Machine-learning estimates, not calculations

4H-SiC, C-site Bi with an adjacent C vacancy in charge state -2
functional: ML-HSE06
long-range migration barrier: 4.14 eV

TiO2 in I41/amd, interstitially diffusing W in charge state +2, anatase
functional: ML-predicted HSE06
migration energy: 1.91 eV

ZrO2 in P42/nmc, C_int, q = -2, tetragonal
functional: ML-estimated r2SCAN
migration barrier: 1.51 eV

wurtzite ZnO, interstitially diffusing Fe [+1]
functional: estimated HSE06
activation energy for migration: 0.47 eV

monoclinic HfO2, N_O-Re_Hf complex
functional: surrogate HSE06
pair binding energy at total charge -2: 0 eV

zinc-blende ZnSe in F-43m, Si_Se substitution paired with the zinc vacancy
functional: ML-HSE06
remark: shallow levels aren't counted
ε(+3/+2) − E_V: 0.18 eV

bixbyite Sc2O3, I_O-Re_Sc pair
functional: ML-estimated HSE06
remark: shallow levels aren't counted
transition level below conduction band (+2/+1): 2 eV

SiGe, ordered as zinc blende (the real alloy is random), interstitial H atom paired with Sb occupying one Si site at nearest-neighbour distance
functional: ML-estimated HSE06
association energy for Sb_Si(+1) + H_i(-1) → Sb_Si–H_i(0): 0.55 eV

InP in F-43m, interstitial Zr carrying total charge +1, zinc-blende
functional: ML-estimated r2SCAN
rate-limiting migration barrier: 1.49 eV

rutile GeO2, interstitial fluorine beside interstitial chromium
functional: estimated HSE06
remark: shallow levels aren't counted
position of the +3/+2 level above the VBM: 0.05 eV

CdTe in F-43m, diffusing Be interstitials with charge +2, zinc-blende
functional: ML-predicted r2SCAN
activation energy for migration: 0.67 eV

Si-I, complex formed by vanadium at an interstitial site and vanadium at an interstitial site
functional: ML-predicted HSE06
remark: shallow levels aren't counted
(2+/+) defect level above the top of the valence band: 0.42 eV

SnO in P4/nmm, diffusing C interstitials [0], tetragonal
functional: ML-r2SCAN
energy barrier for diffusion (excluding formation): 1.23 eV

α-quartz SiO2, F in place of one O atom paired with a P_O substitution
functional: surrogate HSE06
binding energy for all-neutral constituents: 4.31 eV

ZrSiO4 in I41/amd, substitutional W on the Si site and the Mg-on-Zr substitution on neighbouring sites
functional: estimated HSE06
remark: shallow levels aren't counted
ε(-1/-2) referenced to the valence band edge: 4.91 eV

wurtzite GaN in P63mc, Be_i defect as a nearest neighbour of Be at an interstitial site
functional: ML-estimated HSE06
charge-conserving binding energy for Be_i(+2) + Be_i(+2) → Be_i–Be_i(+4): -1.53 eV